Learned estimates of DFT results for materials that may not exist

With ML-DFT-r2SCAN, we obtain for AuNi deposited on HfO$_{2}$ (remark: a learned potential made the glass) a unrelaxed work of separation of 1.07 J/m². Calculations on largely disordered MgSr deposited on HfO$_{2}$ with ML-DFT-r2SCAN (remark: a learned potential made the glass) yield a unrelaxed work of separation of 2.57 J/m². Calculations on crystalline IrW deposited on Al$_{2}$O$_{3}$, with 4.5 interfacial O atoms per nm² with ML-DFT-r2SCAN (remark: a learned potential made the glass) yield a unrelaxed work of separation of 2.14 J/m². With ML-DFT-r2SCAN, we obtain for crystalline Hf deposited on HfSiO$_{4}$ (remark: a learned potential made the glass) a unrelaxed work of separation of 3.13 J/m².